Au<sub>3</sub>Pd<sub>2</sub> (P4/mmm)
functional: ML-DFT (r2SCAN)
heat of formation: -0.08 eV atom⁻¹

a-Ge<sub>31</sub>Sb<sub>28</sub>In<sub>5</sub>Se<sub>36</sub>
functional: ML-r2SCAN+rVV10
remark: a learned potential made the glass
E<sub>form</sub>: -0.07 eV atom⁻¹

L12-ordered CuAu<sub>3</sub>(100) contact on cubic Ge(100)
functional: ML-r2SCAN+rVV10 with HSE06 band edges
remark: this method failed a lab check
E<sub>c</sub> − E<sub>F</sub> at the interface: 0.66 eV

In<sub>0.375</sub>Ga<sub>0.625</sub>As/InAs heterojunction, strained to InP (001)
functional: ML-HSE06 with spin–orbit coupling
remark: this method failed a lab check
E<sub>v</sub>(In<sub>0.375</sub>Ga<sub>0.625</sub>As) - E<sub>v</sub>(InAs): -0.09 eV

a-Si<sub>0.86</sub>Mg<sub>0.14</sub>O<sub>0.989</sub>N<sub>0.581</sub>
functional: an ML model of a learned potential
mass density: 2.65 g/cc

Cu6Ba3As4S12 (R3), S vacancy
functional: ML-hybrid DFT (HSE06)
remark: further charges may be stable
(0/+1) thermodynamic transition level above the valence band edge: 0.44 eV

InAu<sub>2</sub>Zr<sub>2</sub>P (I-42d), Ge atom occupying a P lattice site, at the defect's most favorable μ limit
functional: ML-r2SCAN with HSE06 band edges
remark: further charges may be stable
formation energy with the Fermi level at midgap: 0.37 eV

Be<sub>4</sub>Ni<sub>2</sub>Y<sub>2</sub>Sc (Cmmm)
functional: ML-DFT (r2SCAN)
predicted energy gap: 0.00 eV

YCu (Cmme), (001) surface
functional: ML-DFT (r2SCAN)
electron work function: 3.19 eV

Er<sub>2</sub>YLa<sub>9</sub>O<sub>18</sub> (Ccc2)
functional: ML-DD-r2SCANH with spin-orbit coupling
remark: 4f levels left out
predicted energy gap: 6.05 eV

β-ErLiO<sub>2</sub>
functional: ML-DFT (r2SCAN)
remark: without LO-TO splitting
highest-frequency Γ mode without LO–TO splitting: 647 cm⁻¹

a-Ge<sub>14</sub>Se<sub>63</sub>Te<sub>23</sub>
functional: an ML model of a learned potential
mass density: 4.49 g/cc

TiNiCaO<sub>4</sub> (Imma)
functional: ML-r2SCAN+U
predicted energy gap: 2.51 eV

Fm-3m SnTe(100) on P63/mmc WSe2(0001)
functional: ML-r2SCAN+rVV10 with HSE06 band edges
E<sub>v</sub>(SnTe) - E<sub>v</sub>(WSe<sub>2</sub>): 0.93 eV

Ag<sub>2</sub>Ga<sub>3</sub>Mg<sub>8</sub>La<sub>3</sub> (Pm)
functional: ML-DFT (r2SCAN)
heat of formation: -0.32 eV atom⁻¹

MoS<sub>2</sub> monolayer contacted by As(0001)
functional: ML-r2SCAN+rVV10
unrelaxed W<sub>sep</sub>: 0.28 J/m²

(111)-oriented YLaO<sub>3</sub> surface (Pnma), from the bulk band edges
functional: ML-DFT (r2SCAN)
ionisation energy: 5.30 eV

Pt (Im-3m), dilute Mn solute
functional: ML-DFT (r2SCAN)
heat of solution ΔH<sub>sol</sub> from the pure element: -2.17 eV

CuPdHf<sub>4</sub> (Cmmm)
functional: ML-DFT (r2SCAN)
heat of formation: -0.34 eV atom⁻¹

ZrRu<sub>2</sub> on Si(111), with Se segregation
functional: ML-r2SCAN with HSE06 band edges
remark: this method failed a lab check
E<sub>c</sub> − E<sub>F</sub> at the interface: 0.40 eV

Ga<sub>3</sub>V<sub>12</sub>PC<sub>6</sub>S<sub>2</sub> (Fmm2)
functional: ML-DFT (r2SCAN)
B<sub>0</sub>: 193 GPa

C14H14N4 (P-1)
functional: ML-r2SCAN+rVV10
elastic shear modulus: 5.5 GPa

R-3m Bi2Te3(0001) on I4/mmm Sr4As2O(001)
functional: ML-r2SCAN+rVV10
remark: this method failed a lab check
work of separation: 0.52 J/m²

HgGaSeBr (Cm)
functional: ML-r2SCAN+rVV10
hole effective mass m<sub>p</sub>*: 0.58 m₀

Hf<sub>2</sub>PaS<sub>6</sub> (Pnnm)
functional: ML-hybrid DFT (HSE06)
predicted energy gap: 0.83 eV

amorphous 59.9TiO<sub>2</sub>-14.6Ta<sub>2</sub>O<sub>5</sub>-12.7La<sub>2</sub>O<sub>3</sub>-12.7BaO (mol%)
functional: ML-r2SCAN+rVV10
remark: a learned potential made the glass
mass density: 5.70 g/cc

Sc<sub>16</sub>LiS<sub>12</sub>N<sub>3</sub>O<sub>8</sub> (P-1)
functional: ML-HSE06+D3
heat of formation: -2.66 eV atom⁻¹

Cr (Im-3m), Ge at infinite dilution
functional: ML-DFT (r2SCAN)
heat of solution ΔH<sub>sol</sub> from the pure element: 0.01 eV

Nb<sub>3</sub>Ga on GaAs(001)
functional: ML-DFT (r2SCAN)
areal energy density of the interface: 0.54 J/m²

CoF2 (P42/mnm), Fe on Co's site, in the growth that favours it most
functional: ML-r2SCAN with HSE06 band edges
remark: further charges may be stable
formation energy with the Fermi level at midgap: 0.88 eV

SnIBr<sub>2</sub> (C2/m)
functional: ML-r2SCAN+rVV10
hole effective mass m<sub>p</sub>*: 1.70 m₀

amorphous Y75P25 oxide
functional: ML-r2SCAN with HSE06's shift
remark: a learned potential made the glass; this method failed a lab check
predicted optical band gap (Tauc): 5.86 eV